Predictions of a model fitted to DFT for possibly hypothetical materials.

* NaZrTi6N8 [Fm-3m]: ML-r2SCAN estimated band-gap energy 0.0 eV
* Si2BiTe2 [P6_3/mmc]: ML-r2SCAN+rVV10 estimated band-gap energy 0.0 eV
* CaSi2Al2 [R-3m]: ML-r2SCAN+rVV10 estimated band-gap energy 0.0 eV
* Au4BaRb2 [I-42d]: ML-r2SCAN estimated band-gap energy 0.6 eV
* PdSb2 (palladium diantimonide) [P4/m]: ML-r2SCAN estimated band-gap energy 0.0 eV
* SrLiCl3 [R3c]: ML-r2SCAN estimated band-gap energy 6.3 eV
* Ru21Ba [P-62m]: ML-r2SCAN estimated band-gap energy 0.0 eV
* HfNdGe [P63/mmc]: ML-r2SCAN (remark: 4f levels left out) estimated band-gap energy 0.0 eV